Machine-learning estimates, not calculations

Compound, Case, Theory, Remark, Ε(0/-2) − E_V [eV]
monoclinic ZrO2, first-neighbour pair formed by In on the Zr sublattice and the Al_Zr substitutional defect, estimated HSE06, shallow levels aren't counted, 1.51